Wherever a method is named below, the value is a machine-learned estimate of what it would give, not a calculation or measurement. Some random noise has been added.

ML-estimated HSE binding energy of the added interstitial for a single Ag interstitial added to a cluster of one In substituted next to a vacancy in diamond-cubic Ge (remark: all defects neutral): 2.92 eV.
With ML-estimated HSE, the sequential binding energy (energy with which the preformed neutral cluster holds one further neutral interstitial) for the complex formed when the Ag_i defect joins a vacancy with four Al on neighbouring lattice sites in diamond-cubic Ge (Fd-3m) is 2.80 eV.
The capture energy (drop in energy on adding one neutral interstitial to the neutral cluster) obtained with ML-estimated HSE for an interstitial Cl atom attached to the vacancy-centred C4V cluster in diamond cubic Si is 3.55 eV.
The ML-estimated HSE value of the cluster binding energy (isolated neutral vacancy and dopants minus the neutral cluster) for a cluster of two Zn substituted next to a vacancy in diamond-cubic Ge (Fd-3m) is 2.33 eV.
